{"formula": "Ta₂Se", "sg": "C2/m, #12", "case": "Ta_Se–Se_Ta double antisite, charge: 0", "xc": "ML-r2SCAN", "formation energy of a close antisite pair [eV]": 3.2}
{"formula": "Y₂Cu₂O₅", "sg": "Pna2₁, #33", "case": "Cu_Y–Y_Cu double antisite, charge: 0", "xc": "ML-r2SCAN", "formation energy of a close antisite pair [eV]": 2.1}
{"formula": "ordered GeSe₀.₈₇₅S₀.₁₂₅", "sg": "P-1, #2", "case": "S_Se–Se_S double antisite, charge: 0", "xc": "ML-r²SCAN+rVV10", "formation energy of a close antisite pair [eV]": 0.0}
{"formula": "CoAu", "sg": "C2/m, #12", "case": "Co_Au–Au_Co double antisite, charge: 0", "xc": "ML-r2SCAN", "formation energy of a close antisite pair [eV]": 0.4}
{"formula": "Sc₃Ga₈Ag₂Ru₉Au₇", "sg": "P-3m1, #164", "case": "Sc_Ru–Ru_Sc double antisite, charge: 0", "xc": "ML-r2SCAN", "formation energy of a close antisite pair [eV]": 0.7}
{"formula": "Ni₂MnGe", "sg": "Fm-3m, #225", "case": "Ge_Mn–Mn_Ge double antisite, charge: 0", "xc": "ML-r2SCAN", "formation energy of a close antisite pair [eV]": 0.7}
{"formula": "ordered Ge₀.₂₅Si₀.₇₅O₂", "sg": "P3₂21, #154", "case": "Ge_Si–Si_Ge double antisite, charge: 0", "xc": "ML-r2SCAN", "formation energy of a close antisite pair [eV]": -0.1}
{"formula": "Ti2MoGa2", "sg": "P4/mbm", "case": "Mo and Ga on each other's sites, charge: 0", "xc": "ML-r2SCAN", "formation energy of a close antisite pair [eV]": 1.9}
{"formula": "CaCd₅O₆", "sg": "C2/m, #12", "case": "Cd_Ca–Ca_Cd double antisite, charge: 0", "xc": "ML-r2SCAN", "formation energy of a close antisite pair [eV]": 0.1}
{"formula": "Sr₂SiO₄", "sg": "Pnma, #62", "case": "Sr_Si–Si_Sr double antisite, charge: 0", "xc": "ML-r2SCAN", "formation energy of a close antisite pair [eV]": 6.0}
{"formula": "Ba₂CoTi₂O₇", "sg": "P-42₁m, #113", "case": "Co_Ti–Ti_Co double antisite, charge: 0", "xc": "ML-r²SCAN+U", "formation energy of a close antisite pair [eV]": 1.4}
{"formula": "LaPtGe₂", "sg": "Immm, #71", "case": "Ge_Pt–Pt_Ge double antisite, charge: 0", "xc": "ML-r2SCAN", "formation energy of a close antisite pair [eV]": 1.3}
{"formula": "ZnAg", "sg": "P-3m1", "case": "Ag and Zn on each other's sites, charge: 0", "xc": "ML-r2SCAN", "formation energy of a close antisite pair [eV]": 0.1}
{"formula": "ScFe₃Al₂", "sg": "P6/mmm, #191", "case": "Al_Fe–Fe_Al double antisite, charge: 0", "xc": "ML-r2SCAN", "formation energy of a close antisite pair [eV]": 0.6}
{"formula": "CaIr₂Ga₂", "sg": "I4/mmm, #139", "case": "Ir_Ga–Ga_Ir double antisite, charge: 0", "xc": "ML-r2SCAN", "formation energy of a close antisite pair [eV]": 2.1}
{"formula": "TiRuB", "sg": "Pbam, #55", "case": "Ti_Ru–Ru_Ti double antisite, charge: 0", "xc": "ML-r2SCAN", "formation energy of a close antisite pair [eV]": 1.8}
{"formula": "BaAgOF", "sg": "P4/nmm, #129", "case": "Ag_Ba–Ba_Ag double antisite, charge: 0", "xc": "ML-r2SCAN", "formation energy of a close antisite pair [eV]": 2.6}
{"formula": "SrPt₄Ge₁₂", "sg": "Im-3, #204", "case": "Ge_Pt–Pt_Ge double antisite, charge: 0", "xc": "ML-r2SCAN", "formation energy of a close antisite pair [eV]": 1.4}
{"formula": "ordered In₀.₇₅Ga₀.₂₅Sb", "sg": "I-42m, #121", "case": "Ga_In–In_Ga double antisite, charge: 0", "xc": "ML-r²SCAN+rVV10", "formation energy of a close antisite pair [eV]": 0.0}
{"formula": "CrSiAsO", "sg": "P4/nmm, #129", "case": "As_Si–Si_As double antisite, charge: 0", "xc": "ML-r2SCAN", "formation energy of a close antisite pair [eV]": 1.0}
{"formula": "LaNiSi3", "sg": "Cmmm", "case": "Si and Ni on each other's sites, charge: 0", "xc": "ML-r2SCAN", "formation energy of a close antisite pair [eV]": 1.4}
{"formula": "Al₃Rh", "sg": "Pm-3n, #223", "case": "Rh_Al–Al_Rh double antisite, charge: 0", "xc": "ML-r2SCAN", "formation energy of a close antisite pair [eV]": 1.7}
{"formula": "YZnAsO", "sg": "P-1, #2", "case": "Y_Zn–Zn_Y double antisite, charge: 0", "xc": "ML-r2SCAN", "formation energy of a close antisite pair [eV]": 3.9}
{"formula": "Zr₃GeN₄", "sg": "R-3m, #166", "case": "Ge_Zr–Zr_Ge double antisite, charge: 0", "xc": "ML-r2SCAN", "formation energy of a close antisite pair [eV]": 2.0}